Approximate values from a learned model (not first-principles results):

- Hf2O6Th in P-31m: ML-HSE06, on the structure from r²SCAN optical dielectric constant 3.93